Neural-network predictions for known or invented materials.

manganese iron titanium oxide (MnFe2TiO6) (P-31m, no. 162) / ML-r2SCAN+U, with HSE06's ε∞ / ε(0): 25.7
barium zinc phosphide (Ba3Zn2P4) (C2/m, no. 12) / ML-r2SCAN+rVV10 / B0: 54 GPa
Ta2Co2GaAl intermetallic (I-42d, no. 122) / ML-HSE06 / high-frequency relative permittivity: 20.0
Ba2TiSi2O8 (P4bm), Fe on Si's site, in the growth that favours it most / ML-r2SCAN with HSE06 band edges (remark: further charges may be stable) / energy of defect formation with the Fermi level at the gap centre: 0.72 eV
calcium phosphide (Ca5P9) (Fdd2, no. 43), neutral vacant Ca site, in the calcium-rich limit / ML-r2SCAN / E_form: 4.24 eV
calcium lanthanum rhodium phosphide (Ca2LaRh4P3) (P3m1, no. 156) / ML-r2SCAN / predicted Eg: 0.00 eV
Ca6SnGeTe8(10-14) (R-3m, no. 166) / ML-r2SCAN / surface energy per unit area: 0.33 J/m2
magnesium vanadium oxide (Mg3V2O8) (R-3m, no. 166), H interstitial / ML-r2SCAN with HSE06 band edges (remark: further charges may be stable) / trap level Et − Ev (+/0): 3.11 eV
SrLaRhO4 (I4mm) / ML-HSE06 / predicted Eg: 1.89 eV
amorphous aluminum titanium magnesium oxide (Al0.73Ti0.22Mg0.05O1.585) / ML-r2SCAN+rVV10 (remark: a learned potential made the glass) / elastic modulus: 150 GPa
Ca7Y3Ru7O25 (Pnma) / ML-r2SCAN / shear elastic modulus: 77 GPa
MgAg2ZrF8 (I-4) / ML-r2SCAN / high-frequency relative permittivity: 2.67
Lu3ZrGaS3 (Immm) / ML-r2SCAN / intrinsic resistivity at 300 K: 30.1 μΩ·cm
TaVCrRu intermetallic (P4mm, no. 99), migration of the Ru vacancy, path: the easiest / ML-r2SCAN on a learned potential's paths / migration barrier: 2.84 eV
lithium iron osmium oxide (Li4FeOsO6) (C2, no. 5) / ML-r2SCAN / hole mass: 6.6 m0
monolayer TiS3 on Au(111) / ML-r2SCAN+rVV10 with HSE06 band edges (remark: this method failed a lab check) / electron injection barrier: 0.28 eV
amorphous tantalum lanthanum oxide (Ta0.52La0.48O2.02) / ML-r2SCAN (remark: a learned potential made the glass) / zero-frequency dielectric constant: 20.9
In3AgAu2S4O2 (C2/m), (001) surface, from the bulk band edges / ML-r2SCAN / E_vac − E_VBM: 5.40 eV
ScMg4Ir4 intermetallic (I4/mmm, no. 139), (101) face / ML-r2SCAN / electron work function: 3.71 eV
hexagonal TiB2 (10-11)/TaN (11-20) (P-62m) / ML-r2SCAN+rVV10 (remark: this method failed a lab check) / work of separation W_sep: 2.95 J/m2
nickel oxide (Ni5O8) (P-1, no. 2) / ML-HSE06 / predicted Eg: 1.84 eV
Ga0.1875In0.8125As/Al0.4375Ga0.5625As0.5Sb0.5 heterojunction, strained to GaAs (001) / ML-HSE06+SOC (remark: this method failed a lab check) / valence-band edge of In0.8125Ga0.1875As above that of Al0.4375Ga0.5625As0.5Sb0.5: -0.17 eV
MgAgZnAl intermetallic (F-43m, no. 216) / ML-r2SCAN / predicted Eg: 0.00 eV
KUBS4 (P21/m, no. 11), S antisite on the B site / ML-HSE06 (remark: further charges may be stable) / trap level Et − Ev (0/−): 1.07 eV
tetragonal Pd4S (100)/monoclinic ZrO2 (11-1) Schottky contact / ML-r2SCAN+rVV10 with HSE06 band edges (remark: this method failed a lab check) / electron injection barrier: 1.94 eV
amorphous tantalum lithium aluminum oxide (Ta0.71Li0.18Al0.11O2.03) / ML-r2SCAN+rVV10 (remark: a learned potential made the glass) / ΔEf: -3.00 eV/atom
Nb3Al3C (Fd-3m), (211) surface / ML-r2SCAN / surface energy per unit area: 2.24 J/m2
zinc manganese oxide (Zn3MnO4) (Pmn21, no. 31) / ML-r2SCAN+U / hole mass: 3.4 m0
Sb (R-3m, no. 166), single aluminum impurity atom / ML-r2SCAN+rVV10 / impurity solution energy relative to its pure element: 0.34 eV
InSb/GaAs0.3125Sb0.6875 on InAs(001) / ML-HSE06+SOC (remark: this method failed a lab check) / valence-band edge of InSb above that of GaAs0.3125Sb0.6875: 0.37 eV
Nb5B2P (I4/mcm, no. 140) / ML-r2SCAN / predicted Eg: 0.00 eV
rubidium sodium phosphide (RbNa5P2) (Immm, no. 71) / ML-r2SCAN+rVV10 / hole mass: 1.45 m0